Estimates for ideal, clean interfaces

compound & method & remark & separation work [J m-2] \\
\hline
Os(10-11) on Cu3VSe4(100) & estimated r2SCAN+rVV10 & this method failed a lab check: work of separation & 1.84 \\